Estimated by a model fitted to DFT

ML-predicted r2SCAN+rVV10 run on I-42d SiO2(100) on Fm-3m TbN(100) finished: ideal work of separation (W_sep) = 1.56 J m⁻²
ML-predicted r2SCAN+rVV10 run on tetragonal Y2BiO2(001) covered by B2 ErMg(111) finished: ideal work of separation (W_sep) = 2.53 J m⁻²
ML-predicted r2SCAN+rVV10 run on Fm-3m InTe(100) on Cmcm Zr3AlN(001) finished: ideal work of separation (W_sep) = 2.2 J m⁻²
ML-predicted r2SCAN+rVV10 run on orthorhombic antiperovskite Sr3SiO(100) covered by ferroelectric orthorhombic ZrO2(110) finished: ideal work of separation (W_sep) = 1.48 J m⁻²
ML-predicted r2SCAN+rVV10 run on tetragonal K2PtCl4(201) covered by hexagonal Pt2Ge(10-10) (remark: this method failed a lab check: work of separation) finished: ideal work of separation (W_sep) = 0.55 J m⁻²
ML-predicted r2SCAN+rVV10 run on Fm-3m NdS(100) on P4/mmm CuAu(110) finished: ideal work of separation (W_sep) = 1.66 J m⁻²
ML-predicted r2SCAN+rVV10 run on antiperovskite Ti3AlN(110) covered by trigonal Ag2F(01-11) finished: ideal work of separation (W_sep) = 3.83 J m⁻²
ML-predicted r2SCAN+rVV10 run on P6/mmm MgB2(10-11) on Im-3m Nb(111) finished: ideal work of separation (W_sep) = 3.45 J m⁻²
ML-predicted r2SCAN+rVV10 run on rhombohedral Ti5Al2C3(0001) covered by hexagonal LaZn5(0001) finished: ideal work of separation (W_sep) = 4.06 J m⁻²
ML-predicted r2SCAN+rVV10 run on I-42m Cu2ZnGeSe4(001) on Pm-3m SrTiO3(100) finished: ideal work of separation (W_sep) = 0.89 J m⁻²
ML-predicted r2SCAN+rVV10 run on orthorhombic Zr2Se(010) covered by AlB2-type ThNi2(0001) finished: ideal work of separation (W_sep) = 3.49 J m⁻²
ML-predicted r2SCAN+rVV10 run on orthorhombic Ge2ON2(010) covered by cubic HfW2(111) (remark: this method failed a lab check: work of separation) finished: ideal work of separation (W_sep) = 4.33 J m⁻²
ML-predicted r2SCAN+rVV10 run on rock-salt InTe(111) covered by rhombohedral Pd20Te7(11-20) finished: ideal work of separation (W_sep) = 1.7 J m⁻²
ML-predicted r2SCAN+rVV10 run on Cmcm VB(010) on F-43m InAs(100) (remark: this method failed a lab check: work of separation) finished: ideal work of separation (W_sep) = 3.07 J m⁻²
ML-predicted r2SCAN+rVV10 run on δ-NbN(100) covered by tetragonal TaP(101) finished: ideal work of separation (W_sep) = 2.44 J m⁻²
ML-predicted r2SCAN+rVV10 run on CoAl(110)/SrF2(111) interface (remark: this method failed a lab check: a work of adhesion's change between two substrates) finished: separation work = 0.44 J m⁻²
ML-predicted r2SCAN+rVV10 run on P21/m Pt6Si5(001) on Pnnm Ti2Se(110) finished: ideal work of separation (W_sep) = 3.73 J m⁻²
ML-predicted r2SCAN+rVV10 run on P63/mmc Nd(0001) on P-6m2 WC(10-10) finished: ideal work of separation (W_sep) = 3.71 J m⁻²
ML-predicted r2SCAN+rVV10 run on orthorhombic MgTi2O5(001) covered by orthorhombic Si2N2O(110) finished: ideal work of separation (W_sep) = 2 J m⁻²
ML-predicted r2SCAN+rVV10 run on Fm-3m Ir(100) on R-3m Bi(01-12) finished: ideal work of separation (W_sep) = 3 J m⁻²
ML-predicted r2SCAN+rVV10 run on bcc Ta(111) covered by fcc Ac(111) finished: ideal work of separation (W_sep) = 2.78 J m⁻²
ML-predicted r2SCAN+rVV10 run on chalcopyrite CuInTe2(001) covered by cubic Ge(100) finished: ideal work of separation (W_sep) = 1.31 J m⁻²
ML-predicted r2SCAN+rVV10 run on cubic BaF2(111) covered by tetragonal TiAl(001) (remark: this method failed a lab check: work of separation) finished: ideal work of separation (W_sep) = 0.74 J m⁻²
ML-predicted r2SCAN+rVV10 run on Rh(001)/RhSi(001) interface (remark: this method has passed no lab check, and failed one on pairs that react) finished: separation work = 4.05 J m⁻²